Estimates, from a fitted model

ML-estimated band gap [electron volts]
Tl0.25Rb0.75I | 3.9
Ba2Ca0.9Cu2.033Zn0.107O8Tl1.96 | 1.4
BaCu3O6 | 1.0
SrAg2GeSe4 [I222, no. 23] | 1.4
NaInS0.2Se1.8 | 2.5
V2AsO5 | 0.62
RbFe2Cl5 | 3.3
YbB10.8O1.2 | 0.8
EuTeO3 | 2.3
Cs3B0.92Au0.08S3 | 3.0
K2Si6BiH2O6 | 3.0
K1.6Rb0.4LiH6N3 | 3.5
ZnGeS2 | 2.1
Sr6TeS5 | 3.9
Fe0.15Hg2.85Bi2S2Cl8 | 2.9
ZnAsS3 | 2.4